Estimates for ideal, clean interfaces

Compound  Method  W_sep [J/m²]
Fe3O4(111) on a CrB(021) substrate  ML-estimated r2SCAN+rVV10  4.36
Fd-3m LaRu2(111) on P21/c Pd7Se2(100)  ML-estimated r2SCAN+rVV10  3.54